Surrogate-model predictions

Compound, System, Functional, Result
cubic Y2O3, first-neighbour pair formed by a single Ca atom replacing Y and I on the O sublattice, ML-predicted HSE06, "complex binding energy, Ca_Y(-1) + I_O(-1) → Ca_Y–I_O(-2) 0.2 eV"
polar orthorhombic HfO2, nearest-neighbor pair of a F_i interstitial and strontium replacing a hafnium atom, estimated HSE06, binding energy (attraction positive) for Sr_Hf(0) + F_i(-1) → Sr_Hf–F_i(-1) 1.84 eV
rock-salt MgO, Ca occupying one Mg site immediately neighbouring one Li atom in place of a host Mg atom, ML-HSE06, association energy for Ca_Mg(0) + Li_Mg(0) → Ca_Mg–Li_Mg(0) 0.36 eV
zinc-blende GaSb, H at an interstitial site immediately neighbouring a single Mn interstitial, ML-HSE06, binding energy associated with H_i(-1) + Mn_i(+1) → H_i–Mn_i(0) 1.13 eV
alpha-SnO, nearest-neighbour pair of Ba substituting for Sn and the Ti_Sn substitutional defect, ML-HSE06, fixed-charge binding energy (q = 0) 0.05 eV
wurtzite AlN, C_Al-Ge_Al pair, ML-HSE06, defect-pair binding energy for C_Al(-1) + Ge_Al(+1) → C_Al–Ge_Al(0) 1.01 eV
zinc-blende InP, nearest-neighbor pair of Li substituting for In and a Li_In substitution, ML-HSE06, binding energy (positive if they attract) (Fermi level at the conduction band's bottom) -1.22 eV
monoclinic ZrO2, Zr vacancy next to a Be interstitial, ML-HSE06, "energy lowering upon pairing, v_Zr(-4) + Be_i(+2) → v_Zr–Be_i(-2) 4.09 eV"